Machine-learning estimates, not calculations

surrogate r2SCAN meta-GGA gives diffusion of interstitial vanadium in tetragonal ZrO2 (charge state +5) a migration barrier of 2.48 eV.
estimated HSE06 gives the nearest-neighbour pair of a single Cd atom replacing Ga and a single Cl atom replacing N in wurtzite GaN a binding energy (positive if they attract) (between neutral defects) of 3.79 eV.